Approximate values from a learned model (not simulated directly)

ML-DFT-r2SCAN gives the (311) Cu1 Fe3 Mg2 surface in P4332, #212 a ΔE_H* (r2SCAN) of -0.75 eV. ML-BEEF-vdW, on RPBE's structures predicts that the (100) Al1 K2 Na1 O3 surface in C2/m, #12 has an adsorption energy ΔE_Cl calculated with the BEEF-vdW functional of -0.82 eV. an ML model of the study of adsorption in HSE06+D4 (starting from r²SCAN+rVV10's structures) predicts that the (40-1) surface of Rh2Ti3Se7S in Cm has a hydrogen adsorption energy E_ads at the HSE06-D4 level of -0.44 eV. an ML model of the study of adsorption in HSE06+D4 (starting from r²SCAN's structures) gives the (100) Au4 Zn3 Zr1 surface in P-1, #2 a sulfur adsorption energy E_ads at the HSE06-D4 level of -1.73 eV. ML-RPBE gives the (103) Fe2 Sc2 Th1 surface in I4/mmm, #139 a ΔE_ads(OH) at the RPBE level of -1.96 eV. ML-RPBE predicts that the (010) Au1 Ge1 Sr1 surface in Pmmm, #47 has a C adsorption energy (RPBE) of 3.44 eV. an ML model of the study of adsorption in HSE06+D4 (starting from r²SCAN+rVV10's structures) gives the (102) surface of Rh2ZnIn in Fm-3m a hydrogen adsorption energy E_ads at the HSE06-D4 level of -0.75 eV. an ML model of the study of adsorption in HSE06 (starting from r²SCAN's structures) gives the (0001) K3 Nd1 O6 Sb2 surface in P-3, #147 an adsorption energy E_ads of H2O calculated with the HSE06 hybrid functional of -0.64 eV. an ML model of the study of adsorption in HSE06 (starting from r²SCAN's structures) gives the (210) surface of Ce2InGe2 in P4/mbm a HSE06-calculated hydrogen adsorption energy ΔE_H of -0.42 eV. ML-RPBE predicts that the (010) surface of La3YCo2 in C2/m has a ΔE_ads(OH) at the RPBE level of -2.05 eV. ML-RPBE predicts that the (211) surface of Co3CdN in Pm-3m has a H adsorption energy (RPBE) of -0.49 eV. ML-DFT-r2SCAN predicts that the (110) Ca1 Rh5 Sc4 surface in P4/mmm, #123 has a ΔE_ads(H2O) at the r²SCAN level of -0.97 eV. ML-DFT-r2SCAN gives the (010) Pd5 Y6 Zn1 surface in Cmmm, #65 a ΔE_O* (r2SCAN) of -2.61 eV. an ML model of the study of adsorption in HSE06 (starting from r²SCAN's structures) gives the (001) Au1 S1 Sb5 surface in P4/mmm, #123 an adsorption energy E_ads of CO calculated with the HSE06 hybrid functional of -0.10 eV. ML-RPBE predicts that the (11-21) Pd1 Y1 Zr1 surface in P-62m, #189 has a H adsorption energy (RPBE) of -0.95 eV. ML-DFT-r2SCAN gives the (001) surface of ScTi2Fe3 in P4/mmm a ΔE_ads(NH3) at the r²SCAN level of -1.06 eV. an ML model of the study of adsorption in HSE06 (starting from r²SCAN's structures) gives the (11-20) Fe1 In1 O5 Zn2 surface in P63/mmc, #194 a HSE06-calculated hydrogen adsorption energy ΔE_H of -0.96 eV. ML-DFT-r2SCAN predicts that the (11-3) Ce2 O34 Si3 W8 surface in P2/m, #10 has a ΔE_ads(OOH) at the r²SCAN level of 4.16 eV. an ML model of the study of adsorption in HSE06+D4 (starting from r²SCAN+rVV10's structures) gives the (103) Gd1 Mn1 Ni2 Sb2 surface in I-42d, #122 a hydrogen adsorption energy E_ads at the HSE06-D4 level of -0.84 eV. an ML model of the study of adsorption in HSE06 (starting from r²SCAN's structures) gives the (101) surface of KAuC in Cmcm a HSE06-calculated hydrogen adsorption energy ΔE_H of 0.08 eV. ML-DFT-r2SCAN gives the (10-10) Al3 Co1 surface in P63/mmc, #194 a ΔE_ads(COOH) at the r²SCAN level of -1.51 eV. ML-RPBE predicts that the (111) surface of CuAg7 in Fm-3m has an O adsorption energy (RPBE) of 1.63 eV. ML-RPBE gives the (001) N2 Y1 Zr1 surface in P4/mmm, #123 a ΔE_ads(H2O) at the RPBE level of -0.57 eV. ML-RPBE predicts that the (110) surface of Au4Ge3 in I-43d has a H adsorption energy (RPBE) of 0.15 eV. ML-RPBE predicts that the (0001) Mn1 Pt5 surface in P-62m, #189 has a S adsorption energy (RPBE) of -1.34 eV. ML-DFT-r2SCAN predicts that the (10-10) C2 Hf3 Si1 surface in P63/mmc, #194 has a ΔE_O* (r2SCAN) of -2.13 eV. an ML model of the study of adsorption in HSE06 (starting from r²SCAN's structures) predicts that the (0001) Ca3 Mn1 O4 surface in R-3m, #166 has an adsorption energy E_ads of OH calculated with the HSE06 hybrid functional of 0.18 eV. ML-RPBE gives the (0001) Hg2 Mn3 P1 surface in R-3m, #166 a H adsorption energy (RPBE) of 0.07 eV. an ML model of the study of adsorption in HSE06+D4 (starting from r²SCAN's structures) predicts that the (010) Ga1 Ge1 Mn2 surface in Pbca, #61 has an E_ads of OH (HSE06+D4) of -0.46 eV. ML-RPBE gives the (100) Ce2 Pb1 Se4 surface in Pnma, #62 a H adsorption energy (RPBE) of 0.39 eV. an ML model of the study of adsorption in HSE06 (starting from r²SCAN's structures) predicts that the (001) Mo2 Ni5 Pt5 surface in C2/m, #12 has a HSE06-calculated nitrogen adsorption energy ΔE_N of 0.11 eV. ML-RPBE predicts that the (011) Pd1 Si1 surface in Pnma, #62 has a ΔE_ads(OH) at the RPBE level of -0.95 eV.